README: all listed values are machine-learned estimates of what the stated method would give and should not be cited as calculations or measurements. Some random noise has been added.

Turning to the interface between Os(0001) and fluorite-type PbF2(110) containing 7.1e14 O atoms per square centimetre (remark: not checked against measurements), the ML-r2SCAN work of adhesion (energy per area to part the interface into relaxed surfaces, leaving the impurity where the energy is lower) amounts to 0.1 J/m2.
The ML-r2SCAN prediction for the interfacial segregation energy (energy at the preferred interface site, taking the semiconductor interior as zero) of the Cu_i defect at an interface site in the ZrSi2 (C49)/Si(110) stack (remark: an idealized interface) is -2.2 eV.
Our ML-r2SCAN estimate of the minimum segregation energy (interface minus semiconductor interior, at the most favourable site) for an extra Al atom between lattice sites at the plane of contact between Pd5B2 and Si(001) (remark: an idealized interface) is -3.3 eV.
Here the interface segregation energy (referenced to the dopant inside the semiconductor, negative if the best interface site attracts it) for N on a host lattice site at the SiGe(001) face beneath a layer of La (remark: an idealized interface) is given by ML-r2SCAN as -3.28 eV.
The segregation energy (final minus initial energy as the dopant leaves the semiconductor interior for the best interface site) obtained with ML-r2SCAN for a single Au interstitial placed at the PtGe (MnP type)-on-Si(001) interface (remark: an idealized interface) is -2.16 eV.
The defect-pair binding energy (all species neutral, positive for attraction) that ML-HSE06 assigns to the Na_Cu substitutional defect adjacent to Si occupying one O site in cuprite Cu2O is -0.8 eV.
ML-HSE06 puts the binding energy (cost of moving the two defects far apart, all species neutral) for the nearest-neighbour configuration of substitutional F and substitutional Ni in silicon at about 2.08 eV.
Applied to the C_i defect adjacent to the Ag_i defect in silicon, ML-HSE06 gives the binding energy (separated minus paired, all defects neutral) as 0.9 eV.
[ML-HSE06] The complex binding energy (sum of the two neutral formation energies minus that of the neutral pair) for Ge (Fd-3m) containing Nb occupying one Ge site and a single Ta interstitial as nearest neighbours is 2.1 eV.
Going by ML-r2SCAN+rVV10, the work of separation for Au(001) bonded to CuAl2-type Ni2B(112) with N at a coverage of 1.10 ML in between (remark: this method has passed no lab check, and failed one on pairs that react) should be about 0.70 J/m².
ML-r2SCAN puts the minimum segregation energy (interface minus semiconductor interior, at the most favourable site) for the Pt (fcc)/SiGe(001) interface with the P-on-Si substitution (remark: an idealized interface) at -1.0 eV.
According to ML-HSE06, the pair binding energy (energy of the isolated neutral defects minus that of the neutral pair) for Cl substituting for As with the S_i defect as its nearest neighbour in InGaAs2 equals 1.4 eV.
Note that the ML-HSE06 pair binding energy (energy of the isolated neutral defects minus that of the neutral pair) for HfO2 (Pca21) with the Se-on-O substitution sitting right next to substitutional Co on the Hf site is 2.0 eV.
ML-HSE06 attachment energy (one extra neutral interstitial joining a neutral cluster, positive if bound) for a single Sn3V defect in germanium with the Nb interstitial attached: 2.2 eV.
For the defect binding energy (pair and separate parts all uncharged, positive means bound) of germanium containing Hf on the Ge sublattice and a vacancy as nearest neighbours, ML-HSE06 yields about 2.43 eV.
